Rough figures, taken from calculations and perturbed at random

We ran approximate HSE06 hybrid DFT on a complex of a Zr-for-Hf substitution and a H interstitial defect in ferroelectric orthorhombic hafnia and found that its (+/-) thermodynamic transition level above the valence band edge is 3.98 eV.
When a complex of an Al-for-Si substitution and a Sc-for-Si substitution in 4H-silicon carbide is calculated with approximate HSE06 hybrid DFT, the association energy for neutral pair from neutral constituents (energy cost of separating the pair) is 1.02 eV.